Learned estimates of DFT results for known or invented materials (not calculations):

formula & method & remark & result \\
\hline
amorphous As$_{54}$Te$_{39}$Ge$_{7}$ & ML-r2SCAN+rVV10 & a learned potential made the glass & ρ 5.20 g/cm³ \\
P-4m2 InGaSb2(100) [zincblende (110)] on R-3m GeSb2Te4(0001) & ML-r2SCAN+rVV10 & this method failed a lab check & work of separation per unit area 0.28 J m⁻² \\
amorphous Si$_{0.59}$Al$_{0.41}$O$_{0.84}$N$_{0.64}$ & ML-r²SCAN & a learned potential made the glass & static dielectric constant 7.7 \\
3C-aluminium nitride (111) surface & ML-r²SCAN & - & E$_{surf}$ 3.40 J m⁻² \\